# A fitted model's guesses

Compound  Method  Remark  Estimated Tauc gap energy ET [eV]
amorphous Ag11Ge7Te70S12  ML-r2SCAN with HSE06's shift  a learned potential made the glass; this method failed a lab check  0.42